{"formula": "ZrB2(0001)/Ta(110)", "xc": "ML-r2SCAN+rVV10", "minimum interfacial distance [Å]": 2.45}
{"formula": "InSi3MoAuS4", "sg": "P21", "xc": "ML-r2SCAN+rVV10", "cohesive energy per atom [eV atom⁻¹]": 4.39}
{"formula": "tetragonal La2NbRh3Si4", "sg": "P-4m2", "xc": "ML-r²SCAN", "smallest principal Drude plasma energy ħω_p [eV]": 1.89}
{"formula": "monoclinic MgBa2Pt4", "sg": "C2/m", "xc": "ML-r²SCAN", "incompressibility K [GPa]": 76}